Estimates for ideal, clean interfaces

## HfSiS(001)/BaMg$_{2}$Bi$_{2}$(0001) interface
ML-r²SCAN+rVV10 results
remark: this method failed a lab check: work of separation
W$_{sep}$: 0.41 J/m²

## YbPd(111)/IrSi(010) interface
ML-r²SCAN+rVV10 results
W$_{sep}$: 3.26 J/m²

## NbB(111)/BAs(110) interface
ML-r²SCAN+rVV10 results
remark: this method failed a lab check: work of separation
W$_{sep}$: 2.66 J/m²

## SmRh(110)/Pr$_{2}$O$_{2}$Se(0001) interface
ML-r²SCAN+rVV10 results
remark: this method failed a lab check: work of separation
W$_{sep}$: 1.55 J/m²

## CaGa$_{4}$O$_{7}$(20-1)/Ba$_{2}$Bi$_{2}$O$_{5}$(10-1) interface
ML-r²SCAN+rVV10 results
W$_{sep}$: 1.17 J/m²

## YB$_{4}$(001)/CaSO$_{4}$(010) interface
ML-r²SCAN+rVV10 results
remark: this method failed a lab check: work of separation
W$_{sep}$: 1.25 J/m²

## Mg(0001)/La$_{2}$SiO$_{5}$(−101) interface
ML-r²SCAN+rVV10 results
remark: this method failed a lab check: a work of adhesion's change between two substrates
W$_{sep}$: 0.78 J/m²

## Al(111)/OsP$_{2}$(101) interface
ML-r²SCAN+rVV10 results
remark: this method failed a lab check: work of separation
W$_{sep}$: 2.44 J/m²

## CoGa$_{3}$(001)/NiB(010) interface
ML-r²SCAN+rVV10 results
W$_{sep}$: 2.7 J/m²

## TbMg(100)/ScB$_{2}$(11-20) interface
ML-r²SCAN+rVV10 results
W$_{sep}$: 3.08 J/m²

## P63mc BeO(11-20) on Fm-3m GeTe(110)
ML-r²SCAN+rVV10 results
W$_{sep}$: 0.28 J/m²

## Ni$_{3}$Si(110)/Pt$_{2}$Si(112) interface
ML-r²SCAN+rVV10 results
W$_{sep}$: 3.69 J/m²

## Fm-3m Co2FeAl(111) on P6222 NbSi2(0001)
ML-r²SCAN+rVV10 results
W$_{sep}$: 4.36 J/m²

## Hf$_{2}$Ge(211)/rhombohedral CuAlO$_{2}$(01-12) interface
ML-r²SCAN+rVV10 results
remark: this method failed a lab check: work of separation
W$_{sep}$: 1.72 J/m²

## Nb(110)/CaGeN$_{2}$(100) interface
ML-r²SCAN+rVV10 results
remark: this method failed a lab check: work of separation
W$_{sep}$: 4.13 J/m²

## Ba$_{2}$NF(10-14)/NaInS$_{2}$(10-14) interface
ML-r²SCAN+rVV10 results
W$_{sep}$: 1.02 J/m²